ML estimates for known or invented materials

At the ML-DFT-r2SCAN level, SiYCaON glass (30.3 at.% Si, 8.3 at.% Y, 2.9 at.% Ca, 24 at.% O and 34.6 at.% N) (remark: a learned potential made the glass) shows a total dielectric constant (electronic + ionic) of 10.6.
At the ML-r2SCAN+rVV10 level, Sc2B4N3Cl21O6 (space group P-4) shows a heat of formation of -1.34 eV per atom.